Estimates, from a fitted model

Columns: ML-estimated atomic volume [Å³]; ML-estimated formation energy [eV/atom]; ML-estimated bulk modulus [GPa]; ML-estimated Debye temperature θ_D [K]
O5H3ClInPd = 12.34, -1.0, 35.7, 274
Y57Rh13 [No. 200] = 28.3, -0.41, 53, 216
Cu2C = 11.00, 0.46, 145, 396
Au3Ge3P6Si2 = 19.22, -0.18, 81, 286
In2Rh = 19.42, -0.41, 109, 267
Ba3SiSn3I2O7 = 23.1, -2.3, 34.0, 212
La2MnSnO6 = 13.42, -2.9, 151, 407
Pr3MgBi5 = 29.5, -0.9, 59, 167
VH2CI2O8 = 13.68, -1.1, 25.0, 245
AlBi2S2BrCl4 = 26.7, -1.1, 26.4, 168
Er2Co12Zn7 = 13.51, -0.20, 139, 351
SnO0.1Br3.9 = 36.9, -0.78, 8.0, 106
H4Ag6TeCl3S = 18.31, -0.34, 33.0, 142
GaTe3 = 31.7, -0.28, 24.5, 178
SnMn4Ga8 = 15.92, -0.18, 79, 317
LiCaO2 = 11.30, -2.5, 85, 587